Calculated results with some random noise added

Task: estimate the approximate HSE06 result for a defect pair of magnesium at the hafnium position and scandium at the hafnium position (Mg_Hf–Sc_Hf) in polar orthorhombic HfO2 (Pca2_1).
Answer: binding energy of the complex (n-type limit, E_F = E_c, positive = bound) 0.03 eV